Estimated by a model fitted to DFT

* zinc-blende GaAs, Hf_Ga substitutional defect next to one Hf atom in place of a host Ga atom: ML-predicted HSE06 fixed-charge binding energy for Hf_Ga(+1) + Hf_Ga(+1) + 2 e⁻ → Hf_Ga–Hf_Ga(0) -0.12 eV
* HfO2 (Pca21), aluminum atom occupying a hafnium site paired with interstitial chromium: estimated HSE06 binding energy (positive if they attract) (Al_Hf(-1) + Cr_i(+1) → Al_Hf–Cr_i(0)) 0.99 eV
* InGaZnO4 (P2/m), nearest-neighbor pair of a gallium vacancy and substitutional hafnium on the zinc sublattice, an ordered alloy: ML-predicted HSE06 binding energy at E_F = mid-gap 1.91 eV
* diamond cubic Si, complex of Al in place of one Si atom and Bi in place of one Si atom: ML-predicted HSE06 stabilization energy of the pair in Al_Si(-1) + Bi_Si(+1) → Al_Si–Bi_Si(0) 0.67 eV
* 3C-SiC, P_Si-F_i pair: ML-HSE06 complex binding energy, P_Si(+1) + F_i(-1) → P_Si–F_i(0) 0.41 eV
* alpha-Al2O3 (R-3c), 1NN complex of substitutional Cd on the Al site with S at a site normally held by O: ML-predicted HSE06 complex binding energy for total charge +1 1.57 eV
* In0.5Ga0.5As, with In and Ga in alternate (001) planes (the real alloy is mostly random), nearest-neighbor pair of a cobalt interstitial and a manganese atom occupying an indium site: ML-estimated HSE06 charge-conserving binding energy for Mn_In(-1) + Co_i(+1) → Mn_In–Co_i(0) 0.6 eV
* wurtzite AlN, W at an Al site beside Sn in place of one Al atom: estimated HSE06 fixed-charge binding energy (q = 0) 0.96 eV
* β-Ga2O3, one Co atom in an interstitial position and Ni substituting for Ga on neighbouring sites: estimated HSE06 reaction energy gain for Ni_Ga(-1) + Co_i(+1) → Ni_Ga–Co_i(0) 0.71 eV
* HfZrO4 (Pc), complex of a Ta_Zr substitution and interstitial C, an ordered alloy: estimated HSE06 association energy for Ta_Zr(+1) + C_i(0) → Ta_Zr–C_i(+1) 0.4 eV
* zinc-blende InP (F-43m), nearest-neighbour configuration of the V_In defect and Ga on the P sublattice: ML-predicted HSE06 complex binding energy, Ga_P(+2) + v_In(0) → Ga_P–v_In(+2) 3.56 eV
* α-quartz SiO2 (P3221), P on Si's site next to S on O's site: ML-HSE06 binding energy (positive if they attract) (P_Si(+1) + S_O(+1) → P_Si–S_O(+2)) -1.28 eV